ML estimates for materials that may not exist (not calculations):

Be4B on CdSe (0001); ML-r2SCAN with HSE06 band edges (remark: this method failed a lab check); electron barrier height: -0.5 eV
Nb3Os on AlSb(001); ML-r2SCAN with HSE06 band edges (remark: this method failed a lab check); electron barrier height: 1.0 eV